Crystal, Symmetry, System, Method, Remark, Result
Au2PtBi, #51, -, ML-MS2, -, E_form -0.04 eV atom⁻¹
Tl2In2TePb4Se9, #5, "Se vacancy, optimal growth conditions for forming the defect", ML-r²SCAN+rVV10 with HSE06 band edges, further charges may be stable, defect formation energy E^f for a mid-gap Fermi level 0.81 eV
CaGe4O9, C2, "N on O's site, in the growth that favours it most", ML-r²SCAN with HSE06 band edges, further charges may be stable, defect formation energy E^f for a mid-gap Fermi level 2.70 eV
Si4IrN3, #194, -, ML-r2SCAN, -, estimated band gap E_g 0.00 eV
SrSe (100)/Nb2O5 (100) junction, -, -, ML-r²SCAN+rVV10 with HSE06 band edges, -, valence-band edge of the film above that of the substrate 3.05 eV
"IrY gate electrode on a-HfSiO4, interfacial oxygen 4.5 nm⁻²", -, -, ML-r2SCAN, a learned potential made the glass, rigid work of separation 2.35 J/m2
Zr3SiC, #63, (151) surface, ML-r2SCAN, -, electron work function 3.50 eV
Ru3NiP2, P-62m, -, ML-r2SCAN, -, bulk elastic modulus 261 GPa
"yttrium-magnesium metallic glass (94 at.% Y and 6 at.% Mg, mass density 2.280 g cm⁻³)", -, -, ML-r²SCAN+rVV10, a learned potential made the glass, energy of formation from the elements 0.13 eV atom⁻¹
Mg2CdTeS2, Cmc21, "Mg migration by the vacancy mechanism, charge: 2, path: the easiest", ML-r²SCAN+rVV10 on a learned potential's paths, -, activation energy for migration 0.71 eV
β-Al1.25In0.25Ga0.5O3/β-Ga1.75In0.25O3 interface (substrate: β-AlGaO3(001)), -, -, an ML model of a dielectric-dependent hybrid with spin–orbit coupling, this method failed a lab check, conduction-band edge of the second layer above that of the first layer -0.87 eV
HfNi2Ga on Ga2AsSb (001), -, -, ML-r²SCAN with HSE06 band edges, this method failed a lab check, electron injection barrier 0.02 eV
β-Ga1.75In0.25O3/β-Al0.75In0.5Ga0.75O3 interface (substrate: β-Al0.5Ga1.5O3(010)), -, -, an ML model of a dielectric-dependent hybrid with spin–orbit coupling, this method failed a lab check, valence-band edge of the first layer above that of the second layer -0.09 eV
NbHTeS, R3m, S vacancy, ML-r²SCAN+rVV10 with HSE06 band edges, further charges may be stable, (-1/0) thermodynamic transition level above the valence band edge 1.17 eV
ZnGeAsP, #9, Ge vacancy, ML-r²SCAN with HSE06 band edges, further charges may be stable, (0/+1) thermodynamic transition level above the valence band edge 0.16 eV
"amorphous germanium-tellurium-selenium (53 at.% Ge, 40 at.% Te and 7 at.% Se)", -, -, ML-r²SCAN+rVV10, a learned potential made the glass, density 5.42 g/cm^3